{"compound": "SrPb3Br8", "space_group": "Fm-3m", "system": "temperature: 300", "method": "ML-r2SCAN+D4", "mean lattice thermal conductivity with one isotope of each element at 300 K by the Boltzmann equation in r2SCAN [W/(m K)]": 0.52}
{"compound": "Ga3Sc5O12", "space_group": "P1, no. 1", "system": "temperature: 300", "method": "ML-r²SCAN", "mean lattice thermal conductivity with one isotope of each element at 300 K by the Boltzmann equation in r2SCAN [W/(m K)]": 10.6}
{"compound": "NaSr2ReO6", "space_group": "P2_1/c, no. 14", "system": "at 300 K", "method": "ML-r²SCAN", "isotopically pure lattice thermal conductivity [W/(m K)]": 1.94}
{"compound": "Ba2InPO", "space_group": "P2_1/m, no. 11", "system": "at 300 K", "method": "ML-r²SCAN", "isotopically pure lattice thermal conductivity [W/(m K)]": 1.74}
{"compound": "Li2Tb2Cu4P2Se11", "space_group": "C2/c, no. 15", "method": "ML-r2SCAN+rVV10", "mean lattice thermal conductivity with one isotope of each element at 300 K by the Boltzmann equation in r2SCAN [W/(m K)]": 0.66}
{"compound": "NbV3Bi4O16", "space_group": "P2_1, no. 4", "system": "at 300 K", "method": "ML-r2SCAN+U", "isotopically pure lattice thermal conductivity [W/(m K)]": 1.05}
{"compound": "C2H8ONI", "space_group": "P-1, no. 2", "system": "at 300 K", "method": "ML-r2SCAN+rVV10", "isotopically pure lattice thermal conductivity [W/(m K)]": 1.13}
{"compound": "LaF3", "space_group": "C222_1, no. 20", "system": "at 300 K", "method": "ML-r²SCAN", "isotopically pure lattice thermal conductivity [W/(m K)]": 2.01}